ML-r2SCAN+rVV10 gives C9H16S [P31] a conduction-band density-of-states effective mass of 4.5 m0.
ML-DFT-r2SCAN predicts that FrH9Tb2 [C2/m, monoclinic] has a conduction-band density-of-states effective mass of 1.46 m0.
ML-r2SCAN+U+rVV10 predicts that CdCl6Mn [R-3m, rhombohedral] has a conduction-band density-of-states effective mass of 6.3 m0.
ML-DFT-r2SCAN gives AsFMgO4Zn [C2/c, monoclinic] a conduction-band density-of-states effective mass of 0.40 m0.
ML-DFT-r2SCAN gives Cs2F5HfNaO [I4mm, tetragonal] a conduction-band density-of-states effective mass of 0.63 m0.
ML-r2SCAN+rVV10 gives ScBiCdCl6 [P-31c] a conduction-band density-of-states effective mass of 5.4 m0.
ML-DFT-r2SCAN gives neodymium niobate [C2, monoclinic] a conduction-band density-of-states effective mass of 2.57 m0.
ML-r2SCAN+rVV10 predicts that Cs7F23SbTe4Tl [P1, triclinic] has a conduction-band density-of-states effective mass of 7.3 m0.
ML-r2SCAN+rVV10 gives Ag4S4Zr [I-42m, tetragonal] a conduction-band density-of-states effective mass of 0.38 m0.
ML-r2SCAN+rVV10 predicts that AlAsO4Sn [P2_1/c, monoclinic] has a conduction-band density-of-states effective mass of 1.28 m0.
ML-r2SCAN+rVV10 predicts that PuCdH14Ir7C10O2 [Pc, monoclinic] has a conduction-band density-of-states effective mass of 4.6 m0.
ML-r2SCAN+U predicts that CrF6MnSc2 [Pmmn, orthorhombic] has a conduction-band density-of-states effective mass of 3.4 m0.
ML-r2SCAN+rVV10 predicts that BSSe2 [P1] has a conduction-band density-of-states effective mass of 1.44 m0.
ML-r2SCAN+U gives CoO8SnTa2 [P-42_1m, tetragonal] a conduction-band density-of-states effective mass of 2.01 m0.
ML-r2SCAN+rVV10 gives Cs10Ge4Te3 [R3m, rhombohedral] a conduction-band density-of-states effective mass of 1.87 m0.
ML-DFT-r2SCAN gives Gd3O6Tl [R-3, rhombohedral] a conduction-band density-of-states effective mass of 0.52 m0.